Machine-learning estimates, not calculations

I-42d ZnSnAs2(110) on R-3m Ca2PI(10-14)
functional: ML-r2SCAN+rVV10
work of separation (WoS): 0.73 J/m2

cubic NdPt$_2$(100)/rhombohedral LaAlO$_3$(01$\bar{1}$2) stack
functional: ML-r2SCAN+rVV10
remark: this method failed a lab check: work of separation
work of separation (WoS): 2.84 J/m2

hexagonal V$_2$GaC(0001)/rhombohedral RbLaO$_2$(10$\bar{1}$4) stack
functional: ML-r2SCAN+rVV10
remark: this method failed a lab check: work of separation
work of separation (WoS): 0.8 J/m2

orthorhombic Cr$_3$C(001)/cubic Th(100) stack
functional: ML-r2SCAN+rVV10
work of separation (WoS): 3.45 J/m2

cubic CuBr(100)/cubic SrTiO$_3$(100) stack
functional: ML-r2SCAN+rVV10
work of separation (WoS): 0.85 J/m2

hexagonal Ti$_2$GaC(0001)/orthorhombic Fe$_3$C(010) stack
functional: ML-r2SCAN+rVV10
work of separation (WoS): 4.6 J/m2

hexagonal NbSi$_2$(10$\bar{1}$0)/cubic Co$_2$MnSi(110) stack
functional: ML-r2SCAN+rVV10
work of separation (WoS): 3.6 J/m2

trigonal Co$_2$AlSi$_2$(11$\bar{2}$0)/trigonal CaIr$_2$P$_2$(10$\bar{1}$0) stack
functional: ML-r2SCAN+rVV10
remark: this method failed a lab check: work of separation
work of separation (WoS): 1.83 J/m2

cubic YNi$_2$(111)/cubic NiSi$_2$(111) stack
functional: ML-r2SCAN+rVV10
work of separation (WoS): 3.84 J/m2

rhombohedral MoS$_2$(0001)/orthorhombic NaMgF$_3$(001) stack
functional: ML-r2SCAN+rVV10
work of separation (WoS): 0.21 J/m2

orthorhombic Ag$_2$SeO$_4$(111)/tetragonal PbClF(001) stack
functional: ML-r2SCAN+rVV10
work of separation (WoS): 0.41 J/m2

orthorhombic Ir$_2$Si(001)/cubic CaS(100) stack
functional: ML-r2SCAN+rVV10
remark: this method failed a lab check: work of separation
work of separation (WoS): 1.37 J/m2

Ce(001) on top of LiYF$_4$(101)
functional: ML-r2SCAN+rVV10
remark: this method failed a lab check: a work of adhesion's change between two substrates
interfacial cleavage energy: 0.85 J/m2

cubic Ti$_3$InN(111)/trigonal Ti$_6$O(0001) stack
functional: ML-r2SCAN+rVV10
work of separation (WoS): 4.85 J/m2

monoclinic TaSb$_2$(20$\bar{1}$)/trigonal Ti$_2$O(01$\bar{1}$1) stack
functional: ML-r2SCAN+rVV10
work of separation (WoS): 2.32 J/m2

Pnnm NiSb2(101) on P-3m1 TiSe2(0001)
functional: ML-r2SCAN+rVV10
work of separation (WoS): 0.43 J/m2